Approximate values: calculated results with some random noise added.

The metastable transition level below conduction band (+1/0) that approximate HSE06 assigns to a defect pair of a substitutional carbon dopant and a sodium interstitial defect in diamond cubic Si (Fd3̄m) (remark: the host may rearrange around C_Si–Na_i(0)) is 0.0 eV.
For Sb in place of Ge or Si at the interface of Si0.5Ge0.5 on Si(111) (1.95×10¹⁴ per cm²) (remark: the alloy is an ordered stand-in), the approximate r2SCAN partition energy (inside Si0.5Ge0.5 less inside Si) is 0.03 eV.
For the binding energy (positive if they attract) (between neutral defects) for a defect pair of nitrogen substituting for tellurium and a vacant tellurium site in zinc-blende ZnTe (remark: N_Te–v_Te can rearrange into a lower defect; v_Te can rearrange into a lower defect), the approximate HSE06 value is 1.24 eV.
As for B in place of Ge or Si at the interface of Ge on Si(111) (1.95×10¹⁴ per cm²), the segregation energy (from the interior of Si) with approximate HSE06 comes out at about -0.58 eV.
The approximate r2SCAN value of the solute-vacancy binding energy (positive if they attract) for diffusion of the Ag_Rh-Va_Rh complex in fcc Rh is about 0.2 eV.
The table lists the approximate r2SCAN+rVV10 with HSE06 band edges valence offset (film less substrate) for Fd-3m ZnGa2O4(100) on Fd-3m Ge(100) as -3.32 eV.
The entry for the P-doped a-Ti₀.₃₃Si₀.₆₇/Si contact (sample 1, dopant on Si site 1 in plane 4, with 4 Si neighbors) records the approximate r2SCAN (VASP, unrelaxed) shift of the electron barrier as -0.61 eV.
Density functional theory with approximate HSE06 puts the metastable transition level below conduction band (-2/-3) for a defect pair of strontium substituting for hafnium and a hydrogen interstitial defect in orthorhombic HfO₂ (Pca2₁) at about 3.50 eV.
Property: unrelaxed work of separation; system: Hf3Pt on amorphous SiO2 (remark: a learned potential made the glass); approximate r2SCAN value: about 2.69 J/m².
Applied to 6H-SiC (0001) contacted by Nb₃In (remark: this method failed its lab check), approximate r2SCAN with HSE06 band edges gives the hole barrier as 2.07 eV.
The lowest energy found relative to the nearest pair (charge 0, 3.56 Å apart) obtained with approximate r2SCAN for a defect pair of a substitutional aluminum dopant and a substitutional arsenic dopant in cubic C (Fd3̄m) is about -1.08 eV.
At the approximate PBE0 level, the binding energy (positive if they attract) (N_O(+5) + Sc_Zr(-1) → N_O–Sc_Zr(+4)) for a defect pair of nitrogen substituting for oxygen and scandium substituting for zirconium in monoclinic ZrO₂ (remark: N_O–Sc_Zr(+4) may not be converged) is about 1.25 eV.
Question: For monoclinic YTaO₄ (001) on a monoclinic Bi₂O₃ (010) substrate, what is the conduction offset (film less substrate) in approximate r2SCAN+rVV10 with HSE06 band edges? Answer: 1.42 eV.
Question: For diffusion of the Mo_Ir-Va_Ir complex in fcc Ir, what is the activation energy of diffusion in approximate r2SCAN? Answer: about 4.60 eV.
When B on Si's site next to Te on Si's site in diamond cubic Si (Fd-3m) is treated with approximate HSE06, the binding energy (positive if they attract) (between neutral defects) is about 1.94 eV.
Here the electron barrier from the first layer into the second for the interface of Ga₀.₁₂₅Al₀.₈₇₅As with GaAs, (110) orientation, at the in-plane lattice constant of GaAs is given by approximate HSE06 with spin–orbit coupling as about 0.00 eV.
The approximate HSE06 with spin–orbit coupling value of the shift of the electron barrier for Ga_Ge on the film side of the a-Ti₀.₃₃(Si,Ge)0.67/Si₀.₅Ge₀.₅ contact (sample 3, site 4, neighbors: 3 Ti + 2 Ge + 2 Si) is 0.20 eV.
Question: For a defect pair of carbon substituting for oxygen and tungsten substituting for hafnium in monoclinic HfO₂ (P2₁/c) (remark: C_O–W_Hf can rearrange into a lower defect), what is the lowest energy found relative to the nearest pair (charge 0, 4.52 Å apart) in approximate r2SCAN? Answer: 3.76 eV.
